Estimated by a model fitted to DFT

hexagonal Li3As(0001) covered by cubic MgPd(100) / surrogate r2SCAN+rVV10 (remark: this method failed a lab check: work of separation) / work of separation 1.56 J/m²
cubic CoSi2(111) covered by body-centered tetragonal In(001) / surrogate r2SCAN+rVV10 / work of separation 1.79 J/m²